Surrogate-model predictions

ML-hybrid DFT (HSE06) gives C on Ga's site next to interstitial F in wurtzite GaN (P63mc) a binding energy (positive if they attract) (C_Ga(+1) + F_i(+1) → C_Ga–F_i(+2)) of 1.43 eV.